Machine-learned estimates follow: all values approximate what the named method would give, and none is a calculation or measurement. Some random noise has been added.

If you need the relaxed separation work (lower of the values for leaving the impurity on the film or on the substrate) for Al(111) bonded to HfC(110) with 3.8 atoms of S per square nanometre in between (remark: this method has passed no lab check, and failed one on pairs that react), ML-estimated r²SCAN+rVV10 gives about 2.2 J/m2.
[ML-estimated r²SCAN] The bulk-to-interface transfer energy (dopant energy at the best interface site minus that in the semiconductor) for the F interstitial at the interface between Sc3In (relaxed from COD 2310365) and Si(110) (remark: an idealized interface) is -2.84 eV.
Here the film-substrate work of separation (including relaxation, with the impurity remaining on the surface where it is more stable) for a film of Al(111) on SnO2(110) with 10.5 atoms of N per square nanometre at the interface (remark: not checked against measurements) is given by ML-estimated r²SCAN as about 2.2 J/m2.
For a Ge$_{Zn}$-N$_{i}$ pair in InGaZnO$_{4}$ (P2/m, alloy with ordered site occupancy), the ML-estimated HSE06 pairing energy (positive = bound) for neutral defects is about 2.4 eV.
When the C-B pair (C_Si–B_Si) in zincblende Si0.5Ge0.5 (ordered alloy) is treated with ML-estimated HSE06, the binding energy of the complex for neutral pair from neutral constituents (energy cost of separating the pair) is about -0.42 eV.
If ML-estimated r²SCAN is used for an interstitial Na atom at the junction of TiCu2Al and Si(110) (remark: an idealized interface), the resulting interface segregation energy (lowest-energy interface site minus semiconductor bulk site) is -2.1 eV.
System: the NiAl(110)/ReB2(10-10) interface with 5.8 O atoms per square nanometre (remark: not checked against measurements); functional: ML-estimated r²SCAN; relaxed work of separation (impurity left on the energetically preferred surface): 1.7 J/m2.
With ML-estimated HSE06, the binding energy (positive if they attract) (between neutral defects) for the Ta_i–Ru_i complex in α-germanium is 1.8 eV.
With exchange and correlation described by ML-estimated r²SCAN, the best-site segregation energy (interface minus semiconductor interior) for a single Cr interstitial where YPt2 (relaxed from COD 2310882) meets Si(100) (remark: an idealized interface) is about -1.5 eV.
The table lists the ML-estimated HSE06 binding energy (positive if they attract) (between neutral defects) for a complex of Ag in an interstitial position and H on the F site (Agᵢ–H_F) in cubic CaF₂ as about 4.7 eV.
The value we adopt for the ML-estimated HSE06 trap binding energy (last interstitial only, all species neutral, positive if trapped) of a complex of one vacancy and four C on adjoining lattice sites in diamond cubic Si after capturing an extra Ru atom between lattice sites is 1.6 eV.
The table lists the ML-estimated HSE06 overall binding energy for a complex of one vacancy and two Bi and one S on adjoining lattice sites in elemental silicon-I (remark: all defects neutral) as about 6.26 eV.
In ML-estimated r²SCAN, the dopant segregation energy (best interface site relative to the semiconductor interior, negative if the interface is preferred) associated with interstitial Cr at the amorphous Zr0.6Tm0.4O1.54N0.17/Si(100) interface (remark: an idealized interface; a learned potential made the glass) is -4.00 eV.
We consider an extra Mo atom between lattice sites bound to a vacant site bordered by three C in substitutional positions in diamond cubic Si (Fd-3m), for which the ML-estimated HSE06 interstitial trapping energy (energy before capture minus energy after, neutral charge states throughout) is about 3.22 eV.
The ML-estimated r²SCAN result for the interface segregation energy (referenced to the dopant inside the semiconductor, negative if the best interface site attracts it) of substitutional S on the Si site at the interface of SiGe(100) with an overlayer of Ni3Si (remark: an idealized interface) is about -2.0 eV.
